ScRe2 in contact with InAlAs2(001) by ML-r²SCAN with HSE06 band edges (remark: this method failed a lab check) => Ec − EF at the interface 0.37 eV
ScPd on α-Ga2O3(0001) by ML-r²SCAN with HSE06 band edges (remark: this method failed a lab check) => Ec − EF at the interface 0.00 eV
SrZrMoO6 [P312] by ML-DFT (r2SCAN) => me* 2.70 m_0
Si5P6O25 [P-6m2], (20-21) surface plane by an ML model of the study of adsorption in HSE06 (starting from r²SCAN+rVV10's structures) => HSE06 ΔE_ads(S) 0.18 eV